K<sub>3</sub>N [Pm-3m, cubic]
functional: ML-r2SCAN+rVV10
modulus of rigidity: 5.8 GPa

Pa2Ga2B2O11 [P41], Al on B's site, in the growth that favours it most
functional: ML-r2SCAN with HSE06 band edges
remark: further charges may be stable
defect formation energy E^f for a mid-gap Fermi level: 0.44 eV

GaAs [F-43m, cubic], Ru on the Ga site (RuGa)
functional: ML-r2SCAN with HSE06 band edges
remark: further charges may be stable
transition level ε(-/0) measured from the VBM: 0.98 eV

Sr<sub>8</sub>Ca<sub>7</sub>CdP<sub>12</sub> [Pc, monoclinic], temperature: 300
functional: ML-r2SCAN+rVV10
directionally averaged lattice thermal conductivity κ<sub>l</sub> at room temperature for a monoisotopic composition (Peierls–Boltzmann equation, r2SCAN): 1.53 W/mK

amorphous (HfO<sub>2</sub>)<sub>0.514</sub>(ZrO<sub>2</sub>)<sub>0.369</sub>(La<sub>2</sub>O<sub>3</sub>)<sub>0.117</sub>
functional: ML-r2SCAN+rVV10
remark: a learned potential made the glass
material density: 7.42 g/cm^3

FeRhO<sub>2</sub>(SO<sub>4</sub>) [P2<sub>1</sub>/c, monoclinic]
functional: ML-HSE06
electronic dielectric constant: 4.82

bilayer TaPtS<sub>5</sub>
functional: ML-r2SCAN+rVV10
remark: this method failed a lab check
separation energy per unit area: 0.336 J m⁻²

AgSc on SiO<sub>2</sub>
functional: ML-r2SCAN
remark: a learned potential made the glass; this method failed a lab check
effective workfunction Φ<sub>eff</sub>: 3.42 eV

ZrMoO4 [C2/m], (001) surface
functional: ML-r2SCAN
work function: 4.93 eV

amorphous (B<sub>2</sub>O<sub>3</sub>)<sub>0.427</sub>(GeO<sub>2</sub>)<sub>0.387</sub>(In<sub>2</sub>O<sub>3</sub>)<sub>0.185</sub>
functional: ML-r2SCAN+rVV10
remark: a learned potential made the glass
energy of formation from the elements: -2.13 eV per atom

Ac<sub>2</sub>HfS<sub>5</sub> [Pnma, orthorhombic], missing S atom (VS)
functional: ML-HSE06
remark: further charges may be stable
transition level ε(0/+) measured from the VBM: 2.11 eV

Tl<sub>2</sub>AuVS<sub>4</sub> [Fddd, orthorhombic], neutral missing S atom (Va<sub>S</sub>), at the S-rich extreme
functional: ML-r2SCAN+rVV10
formation energy E<sub>f</sub>: 2.05 eV